Estimated by a model fitted to DFT

When K at a Ga site paired with a Li atom occupying a Ga site in beta-Ga2O3 (C2/m) is calculated with ML-estimated HSE06, the E_B (neutral) is 2.67 eV.

We ran ML-estimated HSE06 on a complex of Y substituting for Hf and a vacant Zr site in HfZrO4 (Pc) (an ordered alloy) and found that its binding energy (positive if they attract) (Fermi level at the conduction band's bottom) is -0.41 eV.

We ran ML-HSE06 on a manganese atom at an interstitial site paired with a manganese atom at an interstitial site in wurtzite AlN and found that its energy lowering upon pairing, Mn_i(0) + Mn_i(+1) → Mn_i–Mn_i(+1) is 1.13 eV.

We ran surrogate HSE06 on the nearest-neighbour configuration of F occupying one N site and S at a site normally held by N in wurtzite GaN and found that its complex binding energy for total charge +1 is 0.69 eV.